At the ML-r²SCAN level, Bi4V2O11 (space group Cm, No. 8) shows a hole mass of 4 m_e.

According to ML-RPBE, the (110) surface of GeRu2O6 (space group P42/mnm) has an adsorption energy of O by RPBE of 1.8 eV.

According to ML-r²SCAN, amorphous La41Zr38Ta12Si9 (remark: a learned potential made the glass) has a density of 7.0 g/cm³.

According to ML-DD-RSH-CAM, Si replacing Ga in ordered AgGa0.5Al0.5O2 (space group P-3m1, No. 164) (remark: further charges may be stable) has a transition level above valence band (+1/0) of 3.0 eV.

According to ML-r²SCAN, a dilute solid solution of zirconium in Sm (space group P6_3/mmc, No. 194) has a heat of solution from its element of 0.6 eV.

According to ML-r2SCAN+rVV10 with HSE06 band edges, monolayer PtTe2 on AuAl2(111) (remark: this method failed a lab check) has an electron barrier of 0.8 eV.

According to ML-r²SCAN, the ZrV5C6 (40-1) surface (space group C2/m, No. 12) has a work function of 3.9 eV.

At the ML model of a learned potential level, non-crystalline As18Sb28Se27Ge27 shows a density of 5.2 g/cm³.

According to ML-r2SCAN+rVV10, LiTlBi2Ti2O8 (space group P21) has an estimated band gap of 2.4 eV.

At the ML-r²SCAN level, NiBe on amorphous ZrO2 (remark: a learned potential made the glass) shows a unrelaxed work of separation of 2.8 J/m².

At the ML-r²SCAN level, a neutral vacant Sn site in ZrTiSn (space group I4/mmm, No. 139) (Sn-rich) shows a defect formation energy of 3.8 eV.

At the ML-HSE level, C4H4N6S4Zn (space group P2_12_12_1, No. 19) shows an estimated band gap of 4.1 eV.

According to ML-r²SCAN, largely disordered TiZn/Al2O3, with 7 O/nm² at the interface (remark: a learned potential made the glass) has a unrelaxed work of separation of 2.7 J/m².

At the ML-HSE level, the MgI2 (10-11) surface (space group P-3m1, No. 164) (from the bulk band edges) shows an ionization energy of 7.2 eV.

According to ML-r2SCAN+rVV10, InTi3Te4 (space group Fmmm, No. 69) has a plasma frequency of 1.7 eV.

At the ML-HSE level, SrMgNi11O13 (space group Pnma, No. 62) shows an electronic permittivity of 4.8.

According to ML-r2SCAN+rVV10, Mg(0001) on a Ta-terminated ε-TaN-structured TaN(0001) substrate (remark: this method failed a lab check) has a work of separation of 3.3 J/m².

At the ML-HSE level, Li replacing Zn in ordered ZnSn0.5Ge0.5P2 (space group I-4, No. 82) (remark: further charges may be stable) shows a transition level above valence band (0/-1) of 0.0 eV.

At the ML-BEEF-vdW, on RPBE's structures level, the (201) surface of Hf6GaSb (space group Pm-3) shows an adsorption energy of N by BEEF-vdW of -3.0 eV.

According to ML-r2SCAN+rVV10, amorphous Zn37Ti36Si27 oxide (remark: a learned potential made the glass) has a Young's modulus of 91 GPa.

At the ML-r²SCAN level, Pr4Rh2Ir (space group R-3m) shows a plasma frequency of 3.7 eV.

At the ML-r2SCAN with HSE06's shift level, non-crystalline 34.3ZnO–29.7SiO2–14.3Ga2O3–21.7GeO2 (mol%) (remark: a learned potential made the glass; this method failed a lab check) shows an estimated Tauc gap of 3.9 eV.

According to ML-r2SCAN+rVV10 with HSE06 band edges, ML GaSe/Ta(110) (remark: this method failed a lab check) has an electron barrier of 1.6 eV.

According to ML-r²SCAN, Hf2ZrTaWC5 (space group R3m, No. 160) has a shear modulus of 209 GPa.